Rough figures, taken from calculations and perturbed at random

wurtzite BeO [P63mc], B on Be's site next to B on Be's site
functional: approximate HSE
remark: the host may rearrange around B_Be–B_Be(-4); B_Be–B_Be(-4) may not be converged; B_Be–B_Be(-6) has rearranged away from the named sites; some electrons of B_Be–B_Be(-6) may be the host's own; B_Be–B_Be(-6) may not be converged
transition level below conduction band (-4/-6): 0.33 eV

HZO [Pc], (W_{Hf}–N_{O}) defect complex, compositionally ordered alloy
functional: approximate HSE
remark: some electrons of N_O–W_Hf(-4) may be the host's own; some electrons of N_O–W_Hf(-5) may be the host's own; N_O–W_Hf(-5) may not be converged; a level of N_O–W_Hf may be missing
transition level below conduction band (-4/-5): -0.14 eV

m-zirconia, (Sr_{Zr}–Mg_{Zr}) defect complex
functional: approximate HSE
remark: the host may rearrange around Mg_Zr–Sr_Zr(-2)
transition level below conduction band (-2/-4): 3.23 eV

monoclinic HfO2 [P21/c], Sc on Hf's site next to interstitial H
functional: approximate HSE
transition level below conduction band (0/-2): 1.5 eV

alpha-quartz SiO2 [P3221], C on O's site next to C on O's site
functional: approximate HSE
remark: C_O–C_O(-2) has rearranged away from the named sites; C_O–C_O(-4) may not be converged
transition level below conduction band (-2/-4): -0.32 eV

4H-silicon carbide [P6₃mc], (Oᵢ–P_{Si}) defect complex
functional: approximate HSE
transition level below conduction band (+1/-1): 0.44 eV